Approximate values from a learned model:

3C-SiC (110)/YZn interface by ML-r²SCAN with HSE06 band edges (remark: this method failed a lab check) -> n-type Schottky barrier height 0.7 eV
SiGe (110)/YRh<sub>5</sub> interface by ML-r²SCAN with HSE06 band edges (remark: this method failed a lab check) -> n-type Schottky barrier height 0.7 eV
YSe on 6H-SiC(000-1) by ML-r²SCAN with HSE06 band edges (remark: this method failed a lab check) -> n-type Schottky barrier height 2.6 eV
H-terminated diamond (001)/MgAg interface by ML-r²SCAN with HSE06 band edges (remark: this method failed a lab check) -> n-type Schottky barrier height 4.6 eV
InAlP<sub>2</sub> (110)/Ta<sub>2</sub>Co interface by ML-r²SCAN with HSE06 band edges (remark: this method failed a lab check) -> n-type Schottky barrier height 1.0 eV
Si (001)/YCu<sub>2</sub> interface by ML-r²SCAN with HSE06 band edges (remark: this method failed a lab check) -> n-type Schottky barrier height 0.2 eV
CdTe (001)/Ta<sub>5</sub>B<sub>6</sub> interface by ML-r²SCAN with HSE06 band edges (remark: this method failed a lab check) -> n-type Schottky barrier height 0.5 eV
NbMnGe on Ga2AsP(001) by ML-r²SCAN with HSE06 band edges (remark: this method failed a lab check) -> n-type Schottky barrier height 1.0 eV